Q: What does ML-HSE06 with spin–orbit coupling give for the GaAs/Ge₀.₈₇₅Sn₀.₁₂₅ heterojunction on InP(001) (remark: this method failed a lab check)?
A: The valence band offset ΔEv (positive if lower in Ge₀.₈₇₅Sn₀.₁₂₅) is -0.48 eV.

Task: estimate the ML-HSE06 with spin–orbit coupling result for the Zn₀.₃₇₅Cd₀.₆₂₅Se/In₀.₅Ga₀.₅As₀.₉₃₇₅P₀.₀₆₂₅ heterojunction on GaSb(001) (remark: this method failed a lab check).
Answer: valence band offset ΔEv (positive if lower in In₀.₅Ga₀.₅As₀.₉₃₇₅P₀.₀₆₂₅) -0.83 eV

Task: estimate the ML-HSE06 with spin–orbit coupling result for the Zn₀.₀₆₂₅Cd₀.₉₃₇₅Se/Zn₀.₁₈₇₅Cd₀.₆₂₅Mg₀.₁₈₇₅Se heterojunction on Zn₀.₁₂₅Cd₀.₈₇₅Se(001) (remark: this method failed a lab check).
Answer: valence band offset ΔEv (positive if lower in Zn₀.₁₈₇₅Cd₀.₆₂₅Mg₀.₁₈₇₅Se) 0.12 eV

Task: estimate the ML-HSE06 with spin–orbit coupling result for the Al₀.₁₈₇₅Ga₀.₈₁₂₅N/In₀.₁₈₇₅Al₀.₁₂₅Ga₀.₆₈₇₅N heterojunction on AlN(0001) (remark: this method failed a lab check).
Answer: valence band offset ΔEv (positive if lower in In₀.₁₈₇₅Al₀.₁₂₅Ga₀.₆₈₇₅N) -0.35 eV

Task: estimate the ML-HSE06 with spin–orbit coupling result for the In₀.₁₈₇₅Al₀.₃₇₅Ga₀.₄₃₇₅Sb/In₀.₈₇₅Al₀.₁₂₅Sb heterojunction on GaSb(001) (remark: this method failed a lab check).
Answer: valence band offset ΔEv (positive if lower in In₀.₈₇₅Al₀.₁₂₅Sb) -0.30 eV

Task: estimate the ML-HSE06 with spin–orbit coupling result for the GaAs₀.₆₈₇₅Sb₀.₃₁₂₅/GaAs₀.₆₈₇₅P₀.₃₁₂₅ heterojunction on In₀.₅₆₂₅Al₀.₄₃₇₅P(001) (remark: this method failed a lab check).
Answer: valence band offset ΔEv (positive if lower in GaAs₀.₆₈₇₅P₀.₃₁₂₅) 0.46 eV

Q: What does ML-HSE06 with spin–orbit coupling give for the In₀.₆₂₅Al₀.₃₇₅As/Al₀.₂₅Ga₀.₇₅P heterojunction on GaAs(001) (remark: this method failed a lab check)?
A: The valence band offset ΔEv (positive if lower in Al₀.₂₅Ga₀.₇₅P) is 0.46 eV.

Task: estimate the ML-HSE06 with spin–orbit coupling result for Si0.46875Ge0.53125/Si0.84375Ge0.15625 on Si0.6875Ge0.3125(001) (remark: this method failed a lab check).
Answer: valence band offset ΔEv (positive if lower in Si₀.₈₄₃₇₅Ge₀.₁₅₆₂₅) 0.32 eV